ML estimates for materials that may not exist.

Mg3AsN [Imma, no. 74] was studied in ML-r²SCANh, where its ΔE_f equals -0.92 eV/atom.
Gd11ScAl20O48 [F222] was studied in ML-HSE06 hybrid DFT, where its electronic part of the relative permittivity (ε_el) equals 3.48.
Within ML-r²SCAN+rVV10, Hf5Mn2Ge3I30 [Pbam, no. 55] is found to have an electron effective mass m* of 2.57 m_e.
Within ML-HSE06 hybrid DFT, Sr2InGaO5(1 1 0) [Cmc21, no. 36] (from the bulk band edges) is found to have a valence band maximum below the vacuum level of 5.98 eV.
C10H8Br4CdN2(1 0 0) [P21/c, no. 14] was studied in ML-r²SCAN+rVV10, where its surface energy equals 0.15 J/m^2.
RbPbAsCl6 [P312, no. 149] was studied in ML-r²SCAN+rVV10, where its ΔE_f equals -1.32 eV/atom.
Within ML-r2SCAN meta-GGA, Hf5Mg4Nb6B24 [P3m1] is found to have a bulk modulus K of 221 GPa.
Within ML-HSE06 + SOC, InSb/Zn0.9375Mg0.0625Se0.1875Te0.8125 on In0.125Al0.875Sb(001) (remark: this method failed a lab check) is found to have a valence band offset of InSb with respect to Zn0.9375Mg0.0625Se0.1875Te0.8125 of 0.95 eV.
cubic ZnS (100) deposited on orthorhombic Cu2CdSiSe4 (110) was studied in ML-r²SCAN+rVV10 (remark: this method failed a lab check), where its work per unit area to separate the interface into two free surfaces equals 0.61 J/m^2.
glassy Si–La–Y–O (29.4 at.% Si, 2.4 at.% La, 2.4 at.% Y and 65.9 at.% O) was studied in ML-r2SCAN meta-GGA (remark: a learned potential made the glass), where its energy of formation per atom equals -3.03 eV/atom.
Within ML-r2SCAN meta-GGA, Fe7In12(1 0 0) [P-1, no. 2] is found to have a surface energy of 0.83 J/m^2.
Within ML-r²SCAN+rVV10, TiN (001)/fluorite-type SrF2 (110) (remark: this method failed a lab check) is found to have a reversible work per unit area to separate the interface into two free surfaces of 0.67 J/m^2.